# Approximate values from a learned model for real and hypothetical materials (not calculations)

ML-hybrid DFT (HSE06) run on Au2BaCsSb2 [P-3m1] finished: predicted band gap = 0.00 eV
ML-DD-r2SCANH with spin-orbit coupling run on GaInTe3 [P2_1/c] finished: predicted band gap = 1.40 eV
an ML model of an optimally tuned hybrid with spin-orbit coupling run on Mg3Se2Te [Cc] finished: predicted band gap = 4.03 eV
ML-hybrid DFT (HSE06) run on Rb2MnSe2S [P-1] finished: predicted band gap = 0.84 eV